Within ML-r2SCAN, a (1 0 0) slab of GaPO4 (Cmmm, No. 65) is found to have an ionization potential of 7.86 eV.